CsSr4YAs4 (012) (P2/m) by ML-r2SCAN meta-GGA => γ_surf 0.5 J m-2